# Approximate values from a learned model for materials that may not exist (not simulated directly)

We ran ML-DFT-HSE06 on Sr2CaC6O6N6 in R-3 and found that its high-frequency polarizability α∞ is 23 Å³ per formula unit.

We ran ML-r2SCAN+U and HSE06 on Mg4Ta2O9 in P-3c1 and found that its high-frequency polarizability α∞ is 17 Å³ per formula unit.

We ran ML-DFT-r2SCAN on Nd3MoO6I3 in P63/m and found that its high-frequency polarizability α∞ is 37 Å³ per formula unit.

We ran ML-DFT-HSE06 on C10H6O6 in C2/c and found that its high-frequency polarizability α∞ is 12 Å³ per formula unit.

We ran ML-r2SCAN and r2SCAN+rVV10 on AgZnInSe₃ in Cm, no. 8 and found that its high-frequency polarizability α∞ is 25 Å³ per formula unit.

We ran ML-DFT-HSE06 on Li₂V(SO₄)F₃ in P6₃/m, no. 176 and found that its high-frequency polarizability α∞ is 10 Å³ per formula unit.

We ran ML-DFT-HSE06 on SrCa6O(AsO4)4 in R-3m and found that its high-frequency polarizability α∞ is 37 Å³ per formula unit.

When SrV₂O₂F₈ in P-1, no. 2 is calculated with ML-DFT-HSE06, the high-frequency polarizability α∞ is 13 Å³ per formula unit.

When Sr3YInS6 in R-3c is calculated with ML-r2SCAN and r2SCAN+rVV10, the high-frequency polarizability α∞ is 38 Å³ per formula unit.

We ran ML-DFT-HSE06 on ZnBa₄O₅ in Immm, no. 71 and found that its high-frequency polarizability α∞ is 23 Å³ per formula unit.

When La₄ZnNb₃O₁₂ in P-1, no. 2 is calculated with ML-r2SCAN+U and HSE06, the high-frequency polarizability α∞ is 38 Å³ per formula unit.

We ran ML-DFT-r2SCAN on AgTi₆V₃S₁₈ in Cm, no. 8 and found that its high-frequency polarizability α∞ is 80 Å³ per formula unit.

We ran ML-DFT-HSE06 on potassium hexafluoropalladate(IV) in P4₂/mnm, no. 136 and found that its high-frequency polarizability α∞ is 10 Å³ per formula unit.

We ran ML-r2SCAN and PBEsol+U on YbBi₂O₄Br in P4/mmm, no. 123 and found that its high-frequency polarizability α∞ is 21 Å³ per formula unit.

We ran ML-DFT-HSE06 on DyLuO2S in P3m1 and found that its high-frequency polarizability α∞ is 10 Å³ per formula unit.

When Bi₂MnZrS₆ in P2₁/c, no. 14 is calculated with ML-r2SCAN and HSE06, the high-frequency polarizability α∞ is 40 Å³ per formula unit.